ML-r2SCAN+rVV10 gives a-YO$_{0.673}$N$_{0.551}$ (remark: a learned potential made the glass) a density of 4.99 g/cm³.
ML-r2SCAN+rVV10 gives amorphous Se94Ta6 oxide (remark: a learned potential made the glass) a density of 4.39 g/cm³.
ML-r2SCAN+rVV10 gives amorphous 53.5Nb$_2$O$_5$-21.9Bi$_2$O$_3$-24.6TiO$_2$ (mol%) (remark: a learned potential made the glass) a density of 5.43 g/cm³.
ML-r2SCAN+rVV10 gives amorphous 63WO$_3$-37SiO$_2$ (mol%) (remark: a learned potential made the glass) a density of 4.42 g/cm³.
ML-r2SCAN+rVV10 predicts that amorphous 71.8TiO$_2$-14.7La$_2$O$_3$-13.5Nb$_2$O$_5$ (mol%) (remark: a learned potential made the glass) has a density of 4.78 g/cm³.
ML-r2SCAN+rVV10 gives amorphous Ba59Bi41 oxide (remark: a learned potential made the glass) a density of 6.47 g/cm³.
ML-r2SCAN+rVV10 gives amorphous Si40Nb27Ta27S6 oxide (remark: a learned potential made the glass) a density of 4.18 g/cm³.
ML-r2SCAN meta-GGA predicts that amorphous Fe85B9Ga6 (remark: a learned potential made the glass) has a density of 7.53 g/cm³.
ML-r2SCAN+rVV10 gives amorphous 31Ta$_2$O$_5$-59.2HfO$_2$-9.9Al$_2$O$_3$ (mol%) (remark: a learned potential made the glass) a density of 7.96 g/cm³.
ML-r2SCAN+rVV10 predicts that amorphous Al53Ge40P7 oxide (remark: a learned potential made the glass) has a density of 3.60 g/cm³.
ML-r2SCAN+rVV10 predicts that amorphous 39.3SiO$_2$-19Al$_2$O$_3$-32.1HfO$_2$-9.5TiO$_2$ (mol%) (remark: a learned potential made the glass) has a density of 4.65 g/cm³.
ML-r2SCAN+rVV10 predicts that amorphous W53Zn25Pb22 oxide (remark: a learned potential made the glass) has a density of 6.63 g/cm³.
ML-r2SCAN meta-GGA gives Fe$_{70}$W$_{10}$B$_{20}$ metallic glass (remark: a learned potential made the glass) a density of 9.05 g/cm³.
ML-r2SCAN+rVV10 gives amorphous 62.7HfO$_2$-30.7Al$_2$O$_3$-6.5SiO$_2$ (mol%) (remark: a learned potential made the glass) a density of 6.65 g/cm³.
ML-r2SCAN+rVV10 predicts that a-Ge$_6$Te$_{45}$S$_{49}$ (remark: a learned potential made the glass) has a density of 4.17 g/cm³.
ML-r2SCAN+rVV10 gives a-Si$_{0.86}$Nb$_{0.14}$O$_{1.746}$N$_{0.216}$ (remark: a learned potential made the glass) a density of 2.66 g/cm³.
ML-r2SCAN meta-GGA gives Ca$_{69}$Ta$_{16}$Hf$_{15}$ metallic glass (remark: a learned potential made the glass) a density of 3.65 g/cm³.
ML-r2SCAN+rVV10 gives amorphous 23.5Al$_2$O$_3$-44.3HfO$_2$-21.5ZrO$_2$-10.7Ta$_2$O$_5$ (mol%) (remark: a learned potential made the glass) a density of 6.80 g/cm³.
ML-r2SCAN+rVV10 predicts that a-As$_{45}$Sb$_{14}$Te$_{41}$ (remark: a learned potential made the glass) has a density of 5.48 g/cm³.
ML-r2SCAN+rVV10 gives amorphous 74.2SiO$_2$-18.2Al$_2$O$_3$-7.5Y$_2$O$_3$ (mol%) (remark: a learned potential made the glass) a density of 2.82 g/cm³.
ML-r2SCAN+rVV10 gives amorphous Au38Al33Hf29 oxide (remark: a learned potential made the glass) a density of 7.80 g/cm³.
ML-r2SCAN+rVV10 gives a-Ge$_{39}$As$_7$Te$_{48}$S$_6$ (remark: a learned potential made the glass) a density of 5.22 g/cm³.
ML-r2SCAN+rVV10 predicts that amorphous 58.6HfO$_2$-16.6Lu$_2$O$_3$-10.8Ta$_2$O$_5$-14MgO (mol%) (remark: a learned potential made the glass) has a density of 8.78 g/cm³.
ML-r2SCAN+rVV10 predicts that amorphous 64GeO$_2$-36ZrO$_2$ (mol%) (remark: a learned potential made the glass) has a density of 4.49 g/cm³.
ML-r2SCAN+rVV10 predicts that amorphous 37.4SnO$_2$-35.2SiO$_2$-9.9In$_2$O$_3$-17.6ZnO (mol%) (remark: a learned potential made the glass) has a density of 5.10 g/cm³.
ML-r2SCAN+rVV10 gives amorphous Zn81Hf19 oxide (remark: a learned potential made the glass) a density of 6.55 g/cm³.
ML-r2SCAN+rVV10 predicts that amorphous 71.3HfO$_2$-17B$_2$O$_3$-11.7MgO (mol%) (remark: a learned potential made the glass) has a density of 7.29 g/cm³.
ML-r2SCAN+rVV10 predicts that amorphous 71.4ZnO-9.9Ga$_2$O$_3$-18.7SnO$_2$ (mol%) (remark: a learned potential made the glass) has a density of 5.78 g/cm³.
ML-r2SCAN+rVV10 predicts that a-Sb$_{10}$Te$_{45}$S$_{45}$ (remark: a learned potential made the glass) has a density of 4.51 g/cm³.
ML-r2SCAN+rVV10 gives amorphous 77.2ZrO$_2$-17Ta$_2$O$_5$-5.8HfO$_2$ (mol%) (remark: a learned potential made the glass) a density of 6.54 g/cm³.
ML-r2SCAN+rVV10 gives amorphous 80ZrO$_2$-20SiO$_2$ (mol%) (remark: a learned potential made the glass) a density of 4.88 g/cm³.
ML-r2SCAN+rVV10 gives a-Ge$_{34}$Se$_{48}$Te$_{18}$ (remark: a learned potential made the glass) a density of 4.57 g/cm³.